Machine-learning estimates for possibly hypothetical materials (not first-principles results):

[ML-r²SCAN] triclinic Ga3N2O2F11 in P-1, (110) facet: surface energy σ = 0.36 J m⁻²
[ML-r²SCAN] orthorhombic Na2Mg2Si2O7 in Ama2: conduction-band effective mass = 0.47 m0